Within ML-DFT-r2SCAN, Ag4HgGe2S7 (Cc) is found to have a max. longitudinal piezo voltage constant g of 133 mV m/N. Within ML-r2SCAN+U and HSE06, ZnCoV4O12 (P1) is found to have a max. longitudinal piezo voltage constant g of 19 mV m/N. BeHgGe2As4 (I-4) was studied in ML-DFT-r2SCAN, where its max. longitudinal piezo voltage constant g equals 9 mV m/N. Mg2AlTiSi2O9F (P1) was studied in ML-DFT-r2SCAN, where its max. longitudinal piezo voltage constant g equals 18 mV m/N. Within ML-DFT-r2SCAN, Cd2ZnO3 (Cmc2_1) is found to have a max. longitudinal piezo voltage constant g of 178 mV m/N. Sr4La3MnCoO12 (P-42_1m) was studied in ML-r2SCAN+U and HSE06, where its max. longitudinal piezo voltage constant g equals 20 mV m/N. Within ML-r2SCAN+rVV10 and r2SCAN, SrTeS2 (Pm) is found to have a max. longitudinal piezo voltage constant g of 138 mV m/N. ZnAlSeN (Pmc21) was studied in ML-DFT-r2SCAN, where its max. longitudinal piezo voltage constant g equals 26 mV m/N. Within ML-r2SCAN+U and HSE06, NiW2O7 (P1) is found to have a max. longitudinal piezo voltage constant g of 64 mV m/N. CaGaON (Pmc21) was studied in ML-DFT-r2SCAN, where its max. longitudinal piezo voltage constant g equals 110 mV m/N. Ag4CdSi2S7 (Cc) was studied in ML-DFT-r2SCAN, where its max. longitudinal piezo voltage constant g equals 124 mV m/N. Ba2ZnTeS5 (Cmc2_1) was studied in ML-PBEsol+U, where its max. longitudinal piezo voltage constant g equals 66 mV m/N.